Calculated results with some random noise added

Formula; Space group; System; Theory; Pair binding energy (C_O(+1) + F_O(+1) → C_O–F_O(+2)) [eV]
HfO2; Pca21; C on O's site next to F on O's site; approximate HSE06; -0.43